Surrogate-model predictions

| formula | functional | remark | ideal work of separation [J/m^2] |
|---|---|---|---|
| Pm-3m RuAl(100) on Pm-3m TmIn3(100) | surrogate r2SCAN+rVV10 | - | 4.17 |
| Ba3P4(010) (Fdd2)/calcium cyanamide (11-20) (R-3m) interface | surrogate r2SCAN+rVV10 | - | 0.89 |
| Nb3Se4(10-10) (P63/m)/AlGaAs2(100) (P-4m2) [zincblende (110)] interface | surrogate r2SCAN+rVV10 | this method failed a lab check: work of separation | 0.97 |
| PrCd(100) (Pm-3m)/silicon(100) (Fd-3m) interface | surrogate r2SCAN+rVV10 | this method failed a lab check: work of separation | 3.66 |
| La2BiO2(103) (I4/mmm)/V3B4(001) (Immm) interface | surrogate r2SCAN+rVV10 | - | 2.14 |
| gold(001) on top of FeB-type zirconium monosilicide (111) | surrogate r2SCAN+rVV10 | this method has passed no lab check, and failed one on pairs that react | 2.82 |
| NdZn(110) (Pm-3m)/copper gallium telluride (110) (I-42d) interface | surrogate r2SCAN+rVV10 | this method failed a lab check: work of separation | 1.58 |
| indium(101) (I4/mmm)/nickel fluoride (101) (P42/mnm) interface | surrogate r2SCAN+rVV10 | this method failed a lab check: work of separation | 0.47 |
| dititanium carbide (110) (Fd-3m)/aluminum(110) (Fm-3m) interface | surrogate r2SCAN+rVV10 | - | 3.91 |
| Fm-3m Au(100) on P4/mmm MnIr(112) | surrogate r2SCAN+rVV10 | - | 3.25 |
| platinum silicide (100) (Pnma)/ytterbium(100) (Fm-3m) interface | surrogate r2SCAN+rVV10 | - | 3.33 |
| P4/nmm CaHBr(001) on F-43m ZnSe(100) | surrogate r2SCAN+rVV10 | - | 0.38 |